Machine-learning estimates, not calculations

NbIr(100) (P4/mmm)/CdZnTe2(100) (P-4m2) [zincblende (110)] interface by ML-r2SCAN+rVV10 (remark: this method failed a lab check: work of separation) => interfacial work of separation 2 J/m²